Properties predicted by machine learning for possibly hypothetical materials (not first-principles results).

Calculations on MnCu₄B₃Pt₂ (112̄0) in #146 with ML-r2SCAN yield a surface energy per unit area of 1.59 J/m².
With ML-r2SCAN, we obtain for the (101) surface of Mo2Al8Si in C2/m a surface energy per unit area of 1.49 J/m².
With ML-r2SCAN, we obtain for the (100) surface of MgAs4 in P41212 a surface energy per unit area of 0.60 J/m².
With ML-r2SCAN, we obtain for ordered YSe₁.₇₅S₀.₂₅ (0 1 1) in #1 a surface energy per unit area of 0.53 J/m².